Estimates, from a fitted model

Columns: ML-estimated Vickers hardness [HV]; ML-estimated average atomic volume [Å³/atom]; ML-estimated Debye temperature [K]; ML-estimated elastic modulus [gigapascals]; ML-estimated enthalpy of formation [eV/atom]
Ti0.82Ta0.1Al0.972As0.108, 595 16.14 505 197 -0.49
Hf5CoSn3 [P63/mcm], 549 20.2 270 176 -0.54
Si2Ta2O, 1300 13.98 412 282 -1.12
MoS3, 260 19.76 277 57 -0.64
As0.1P0.9Yb, 530 21.7 262 98 -1.42
AlIO, 330 23.3 240 45.5 -2.20
NaNb2AsO8, 634 13.07 417 107 -2.37
Ti0.75W0.25C, 3500 10.28 798 509 -0.82
SbBrO, 130 22.5 173 36.8 -1.13
VSiIr, 900 13.67 412 281 -0.69
Ti0.34Zr0.66B2, 2400 9.62 987 535 -1.07
Ga2BI5, 100 36.4 110 15.0 -0.33
Ag5Sb2Te3S4, 110 25.7 144 27.4 -0.17
FeCoAuPt, 250 13.97 248 156 -0.08
Pt0.299Ir0.012Fe2.7Ni0.962Cu0.027, 290 12.38 356 155 -0.05
DyFe1.25Mn0.75, 480 17.50 267 105 -0.09